1. Hf₂InBi₂ (#36): ML-r²SCAN plasma frequency 2.69 eV
2. AgZnP (210) (#216): ML-r2SCAN+rVV10 surface energy 0.66 J/m2
3. MgFe₂Se₄ (#2): ML-r²SCAN static dielectric constant 15.8
4. TiZnSi₂GeO₉ (#1): ML-HSE electronic permittivity 2.97
5. Hf₆PdBi₂ (#189): ML-r²SCAN predicted band gap 0.00 eV
6. In₀.₈₇₅Ga₀.₁₂₅As₀.₃₇₅P₀.₆₂₅/In₀.₃₁₂₅Al₀.₆₈₇₅As₀.₈₇₅Sb₀.₁₂₅ heterojunction on a (001) InP substrate: ML-HSE06 + SOC (remark: this method failed a lab check) hole barrier from the first layer into the second -0.08 eV
7. Aem2 Bi2TeO5(100) on P-4m2 InGaSb2(100) [zincblende (110)]: ML-r2SCAN+rVV10 (remark: this method failed a lab check) work of separation 0.34 J/m²
8. ZnIn₂SnAs₄ (102) (#121): ML-r²SCAN surface energy 0.64 J/m2
9. GaSb (P63mc), Cu on Ga's site, in the growth that favours it most: ML-r2SCAN+rVV10 with HSE06 band edges (remark: further charges may be stable) formation energy with Fermi level in mid gap 0.57 eV
10. Cu₂(PO₄)Cl (100) (#11), from the bulk band edges: ML-HSE ionization potential 8.22 eV
11. Sn in the Rh matrix (T = 900 K): ML-r²SCAN free energy of segregation to grain boundaries -0.52 eV
12. amorphous SiO2/HfO2 with an oxide layer of 50% Cs and 50% Mo: ML-r²SCAN (remark: a learned potential made the glass; this method failed a lab check; the HfO2 is largely crystalline) threshold shift -1.286 V
13. single-layer MoSe₂ supported on TiS₂: ML-r2SCAN+rVV10 with HSE06 band edges (remark: this method failed a lab check) electron barrier 1.73 eV
14. Lu3ScO6 (R3), temperature: 300: ML-r²SCAN mean lattice thermal conductivity with one isotope of each element at 300 K by the Boltzmann equation in r2SCAN 11.4 W/(m K)
15. Ba₂SrCu (#63): ML-r²SCAN bulk modulus 12.3 GPa
16. Nb₃NP₃ (#63): ML-r²SCAN plasma frequency 3.08 eV
17. BaSi₂O₅ (barium disilicate) (#15), bromine on the oxygen site (Br_O), in the growth limit that most favours this defect: ML-r2SCAN with HSE06 band edges (remark: further charges may be stable) formation energy with Fermi level in mid gap 1.37 eV
18. In₀.₂₅Al₀.₇₅As₀.₃₇₅Sb₀.₆₂₅/In₀.₉₃₇₅Ga₀.₀₆₂₅As₀.₈₁₂₅P₀.₁₈₇₅ heterojunction on a (001) GaSb substrate: ML-HSE06 + SOC (remark: this method failed a lab check) hole barrier from the first layer into the second 0.15 eV
19. tetragonal AlInP₂ (100) [zincblende (110)]/cubic ZnSe₂ (100) junction: ML-r2SCAN+rVV10 with HSE06 band edges valence offset (film less substrate) -0.53 eV
20. YCu₂Zn₄ (100) (#139): ML-r²SCAN work function 4.06 eV
21. Ga₀.₈₁₂₅In₀.₁₈₇₅As/Ga₀.₃₇₅Al₀.₆₂₅As heterojunction on a (001) GaAs substrate: ML-HSE06 + SOC (remark: this method failed a lab check) electron barrier from the first layer into the second 0.50 eV
22. GaN (101̄0)/Mo (110) interface: ML-r2SCAN+rVV10 (remark: this method failed a lab check) work of separation 2.97 J/m²
23. cubic La₂Hf₂O₇ (110) contacted by tetragonal Hf₃Te₂ (001): ML-r2SCAN+rVV10 with HSE06 band edges (remark: this method failed a lab check) electron barrier 3.47 eV
24. Cu₂HfGe (0001) (#194): ML-r²SCAN work function 4.71 eV
25. HfTi₃V₂ZnW₄ (#160): ML-r²SCAN bulk modulus 181 GPa
26. Cr₃Si/a-HfSiO₄ gate stack: ML-r²SCAN (remark: a learned potential made the glass) unrelaxed work of separation 1.23 J/m²
27. Mg₂Au₃Bi (#69): ML-r²SCAN predicted band gap 0.00 eV
28. Ca₂NdAsO₆ (#176): ML-r2SCANh electronic permittivity 3.56
29. SrYHO₂ (#123): ML-r²SCAN shear modulus 59 GPa
30. C4H6CaN6O8P2 (P21/c): ML-HSE (remark: without LO-TO splitting) highest zone-center phonon 3631 cm-1
31. C6H12O2N2 (P-1), (1-11) surface, from the bulk band edges: ML-HSE ionization potential 6.62 eV
32. Nb₂Rh (#65): ML-r²SCAN bulk modulus 216 GPa